Values estimated by a neural network:

With ML-r²SCAN+rVV10, we obtain for C14H14N12O6Zn (P-1, #2) a predicted bandgap energy of 3.21 eV.
With ML-DFT-r2SCAN, we obtain for Pd2Au3Bi4 (C2/m) a predicted bandgap energy of 0.00 eV.
Calculations on Sr3Y8MgSc4CN3 (Pc) with ML-DFT-r2SCAN yield a predicted bandgap energy of 0.00 eV.
With ML-DFT-r2SCAN, we obtain for ZrYFe17 (R3m, #160) a predicted bandgap energy of 0.00 eV.
Calculations on ZrGe2O6 (Pbcn, #60) with ML-DFT-r2SCAN yield a predicted bandgap energy of 3.91 eV.
Calculations on Rb3Ba8LiI20 (P31m, #157) with ML-DFT-r2SCAN yield a predicted bandgap energy of 4.00 eV.
With ML-r²SCAN+U, we obtain for Sr2Ti3Cr10B4O27 (P-1, #2) a predicted bandgap energy of 0.91 eV.
With ML-SCAN, we obtain for TaCu3Ni9O19 (P-1) a predicted bandgap energy of 0.00 eV.
With ML-DFT-r2SCAN, we obtain for Ba3AlB9O18 (P63/m) a predicted bandgap energy of 6.24 eV.
Calculations on Nb12V4Mo3Rh (C2/m, #12) with ML-DFT-r2SCAN yield a predicted bandgap energy of 0.00 eV.
With ML-DFT-r2SCAN, we obtain for Ti3Pd2Zn2 (R-3m, #166) a predicted bandgap energy of 0.00 eV.
With ML-r²SCAN+U+rVV10, we obtain for Cu(OH)I (P21/c, #14) a predicted bandgap energy of 1.03 eV.
With ML-DFT-r2SCAN, we obtain for Li2Mg3GeN4 (P-3m1, #164) a predicted bandgap energy of 1.63 eV.
Calculations on Ti3In2GaBi4Te4 (P63/mmc, #194) with ML-r²SCAN+rVV10 yield a predicted bandgap energy of 0.00 eV.
With ML-r²SCAN+U, we obtain for Na4MnO4 (Cmcm, #63) a predicted bandgap energy of 1.01 eV.
Calculations on C14H18N4Se2 (P-1, #2) with ML-DFT-r2SCAN yield a predicted bandgap energy of 2.72 eV.
With ML-DFT-r2SCAN, we obtain for Zr8Ge8BSb7 (Immm, #71) a predicted bandgap energy of 0.00 eV.
Calculations on Cs8CaZn7F24 (Pmmn, #59) with ML-r²SCAN+U+rVV10 yield a predicted bandgap energy of 5.25 eV.
With ML-DFT-r2SCAN, we obtain for CaMg(TeO3)2 (P21/c, #14) a predicted bandgap energy of 3.65 eV.
With ML-r²SCAN+rVV10, we obtain for Ni5Pt10Se9 (P-62m) a predicted bandgap energy of 0.00 eV.
Calculations on C8H10BrN3O2 (Cc, #9) with ML-DFT-r2SCAN yield a predicted bandgap energy of 3.05 eV.
Calculations on BaSnGe (P63/mmc, #194) with ML-DFT-r2SCAN yield a predicted bandgap energy of 0.00 eV.
Calculations on GdRhO3 (Imm2, #44) with ML-DFT-r2SCAN yield a predicted bandgap energy of 0.76 eV.
Calculations on Ce2Al7Ag26Rh2 (C2/c, #15) with ML-DFT-r2SCAN yield a predicted bandgap energy of 0.00 eV.